Na3GaH6 (Cmc2_1) | ML-r2SCAN meta-GGA | distance to the next valence band 0.08 eV
Zn9Sn9Bi7P17 (Pmm2) | ML-r2SCAN+rVV10 | cohesive energy with spin-orbit coupling 3.0 eV/atom
Ca25Mg7O32 (Fmmm) | ML-r2SCAN meta-GGA | distance to the next conduction band 0.1 eV
Cu3SrO3 (Immm) | ML-r2SCAN meta-GGA | cohesive energy 4.4 eV/atom
Rb2Ni3Te4 (Fddd) | ML-r2SCAN meta-GGA | electron density of states mass 1.7 m_e
Mg4Rh3Au (I4/mmm) | ML-r2SCAN meta-GGA | elastic constant (C66) 47 GPa
ordered LiCaAs0.5P0.5 (C2/m) | ML-r2SCAN meta-GGA | Young's modulus 84 GPa
LiV2O5 (Pmn21) | ML-r2SCAN+U | estimated gap slope with log volume 1.0 eV
CuSc5S4 (C2/m) | ML-r2SCAN meta-GGA | interband ε2 (2 eV) 9
MgZrO3 (R3c) | ML-r2SCAN meta-GGA | distance to the next conduction band 0.0 eV
ScCuRhO4 (Pbam) | ML-r2SCAN+U | magnetisation 0.01 T
YBiO2S (P21/m) | ML-r2SCAN meta-GGA | distance to the next valence band 0.37 eV
gallium antimonide (F-43m), Te at the Sb position, in the growth that favours it most | ML-r2SCAN+rVV10 with HSE06 band edges (remark: further charges may be stable) | formation energy with Fermi level at valence band top (charge +1) 0.1 eV
WCu2Pd2 (C2/m) | ML-r2SCAN meta-GGA | least unscreened plasma energy over polarisations 3.3 eV
ordered Rb1.5K0.5GePb (Pm) | ML-r2SCAN with spin–orbit coupling | conduction spin splitting coefficient α 0.489 eV Å
V6Ga21Co8Si (I-43m) | ML-r2SCAN meta-GGA | net moment 0.00 μB per atom